Learned estimates of DFT results for possibly hypothetical materials

1. Ba2CaWO6 (101) on a CuInSe2 (103) substrate, coincidence cell 2: ML-r²SCAN+rVV10 with HSE06 band edges valence band offset of Ba2CaWO6 with respect to CuInSe2 -1.61 eV
2. Ca3Bi2Te6 (11-26) surface (R-3m, no. 166): an ML model of the study of adsorption in HSE06+D4 (starting from r²SCAN's structures) ΔE_O* (HSE06+D4) 0.82 eV
3. Cu2In2Cd3Zn4Te11 (P1, no. 1): ML-r²SCAN+rVV10 effective hole mass 0.58 m₀
4. ZnFe9 (0001) surface (R-3m, no. 166): ML-DFT (r2SCAN) E_surf 2.23 J/m^2
5. CuPd(110) on SiO2(0001) (quartz structure): ML-r²SCAN+rVV10 (remark: this method failed a lab check) interfacial work of separation 0.37 J/m^2
6. MnPd (101) on a Mg (10-10) substrate: ML-r²SCAN+rVV10 (remark: this method failed a lab check) interfacial work of separation 2.33 J/m^2
7. LaAl0.25Sc0.75O3/SrZr0.5Sn0.5O3 heterojunction on a (001) Ba0.5Sr0.5Zr0.25Ti0.75O3 substrate: an ML model of a dielectric-dependent hybrid + spin-orbit coupling (remark: this method failed a lab check) conduction band offset of SrZr0.5Sn0.5O3 with respect to LaAl0.25Sc0.75O3 -0.06 eV
8. amorphous germanium-arsenic-tellurium-selenium (36 at.% Ge, 21 at.% As, 14 at.% Te and 29 at.% Se): ML-r²SCAN+rVV10 (remark: a learned potential made the glass) elastic modulus (E) 27.5 GPa
9. amorphous silver-silicon-sulfur (34 at.% Ag, 32 at.% Si and 34 at.% S): ML-r²SCAN+rVV10 (remark: a learned potential made the glass) mass density (ρ) 4.79 g/cm^3
10. CsTaF6 (cesium hexafluorotantalate(V)) (P-1, no. 2): ML-rev-vdW-DF2 estimated energy band gap 6.08 eV
11. NiW3 (110) surface (Pbcm, no. 57): ML-RPBE E_ads(O) from RPBE -1.51 eV
12. InGaAs (75% In)/In0.0625Al0.0625Ga0.875Sb heterojunction on a (001) GaSb substrate: ML-HSE06 + spin-orbit coupling (remark: this method failed a lab check) conduction band offset of In0.0625Al0.0625Ga0.875Sb with respect to In0.75Ga0.25As 0.88 eV
13. Ca4Bi2O (001) on a BaSnO3 (110) substrate: ML-r²SCAN+rVV10 with HSE06 band edges valence band offset of Ca4Bi2O with respect to BaSnO3 3.53 eV
14. amorphous Ge13P9Se78: ML-DFT (r2SCAN) (remark: a learned potential made the glass) static relative permittivity 8.6
15. NiIr2Ac2 (010) surface (C2/c, no. 15): ML-DFT (r2SCAN) work function 2.82 eV
16. amorphous Si-In-Ta-O (cation ratio Si:In:Ta = 55:34:11): ML-r²SCAN+rVV10 (remark: a learned potential made the glass) elastic modulus (E) 77 GPa